| Compound | Symmetry | Case | Functional | Remark | Transition level below conduction band (0/-1) [eV] |
|---|---|---|---|---|---|
| monoclinic Y2SiO5 | C2/c, no. 15 | substitutional aluminum on the silicon site (Al_Si) | ML-r²SCAN with HSE06 band edges | further charges may be stable | 5.2 |
| cubic Al2CdS4 | Fd-3m, no. 227 | antisite sulfur on the cadmium sublattice (S_Cd) | ML-HSE06 hybrid DFT | further charges may be stable | 1.4 |
| CuAlSeS | I212121 | Hf on Al's site | ML-r²SCAN with HSE06 band edges | further charges may be stable | 0.3 |
| rhombohedral LaOBr | R-3m, no. 166 | substitutional calcium on the lanthanum site (Ca_La) | ML-r²SCAN with HSE06 band edges | further charges may be stable | 4.2 |
| tetragonal ZnPdTlSiTe4 | I-4, no. 82 | vacancy on the tellurium sublattice (V_Te) | ML-DD-RSH-CAM | further charges may be stable | 0.3 |
| double perovskite NbInSr2O6 | P21/c, no. 14 | substitutional lithium on the strontium site (Li_Sr) | ML-r²SCAN with HSE06 band edges | further charges may be stable | 4.4 |
| monoclinic Al2Ag2TeO3 | C2, no. 5 | substitutional carbon on the oxygen site (C_O) | ML-r²SCAN with HSE06 band edges | further charges may be stable | 0.9 |
| monoclinic PGaTe | Cm, no. 8 | vacancy on the phosphorus sublattice (V_P) | ML-r²SCAN+rVV10 with HSE06 band edges | further charges may be stable | 0.7 |
| tetragonal B2TeF6 | P41, no. 76 | substitutional oxygen on the fluorine site (O_F) | ML-HSE06 hybrid DFT | further charges may be stable | 1.9 |
| monoclinic NpRb2Fr6SbTe7 | P2/m, no. 10 | substitutional oxygen on the antimony site (O_Sb) | ML-HSE06 hybrid DFT | further charges may be stable | 0.7 |
| monoclinic Ta3NaO8 | C2/c, no. 15 | substitutional tungsten on the tantalum site (W_Ta) | ML-DD-RSH-CAM | further charges may be stable | 1.0 |
| SiSeS | Cmmm | F on S's site | ML-HSE06 hybrid DFT | further charges may be stable | 1.0 |